Calculated results with some random noise added

| Formula | Space group | System | Theory | (3-/2-) defect level above the top of the valence band [eV] |
|---|---|---|---|---|
| monoclinic HfO2 | P21/c | Sn on Hf's site next to W on Hf's site | approximate DFT-HSE06 | 5 |